Crystal	Symmetry	Method	Electron band mass [m_0]
ordered RuSe0.5S1.5	R-3	ML-r2SCAN+rVV10	0.44
Mg2VN3	Cc	ML-DFT (r2SCAN)	1.10
NbNa3Se4	I-43m	ML-r2SCAN+rVV10	1.10
AlTlSe3	P-42_1c	ML-r2SCAN+rVV10	0.32
Sc4Ge5Bi6S25	P-6	ML-r2SCAN+rVV10	1.64
MoH5C9O3F3	P1	ML-r2SCAN+rVV10	6.2
ZrPbTl2O4	C2/c	ML-r2SCAN+rVV10	0.35
Fe8CsSb19As6	P1	ML-r2SCAN+rVV10, without spin-orbit coupling, over all directions	1.61
MgBe4Te5	Cmc21	ML-r2SCAN+rVV10	0.46
RbPd2Te3	R-3m	ML-r2SCAN+rVV10	0.28
Ge4SiO4Te2Se4	I-4	ML-DFT (r2SCAN)	0.64
SrCrF6	C2/m	ML-r2SCAN+U	11.4